# ML estimates for real and hypothetical materials (not first-principles results)

Task: estimate the ML-HSE06+SOC result for the GaN/Zn0.75Cd0.25O interface, strained to GaN (0001) (remark: this method failed a lab check).
Answer: Ev(first layer) - Ev(second layer) -0.22 eV

Q: What does ML-HSE06+SOC give for Al0.4375Ga0.5625Sb/In0.0625Al0.9375As0.5625Sb0.4375 on Al0.1875Ga0.8125Sb(001) (remark: this method failed a lab check)?
A: The Ev(first layer) - Ev(second layer) is 0.39 eV.